A fitted model's guesses for known or invented materials (not calculations)

[ML-r2SCAN] (114) ScSi8 surface (#139): WF = 4.4 eV